Task: estimate the ML-r²SCAN+rVV10 result for triclinic C₁₉H₁₅NO₅ (space group P-1).
Answer: average electron effective mass 9 mₑ

Task: estimate the ML-HSE06 + spin-orbit coupling result for the In₀.₈₇₅Ga₀.₁₂₅As₀.₅₆₂₅P₀.₄₃₇₅/AlAs₀.₆₈₇₅Sb₀.₃₁₂₅ heterojunction grown on InP(001) (remark: this method failed a lab check).
Answer: ΔEc (second layer relative to the first layer) 0.7 eV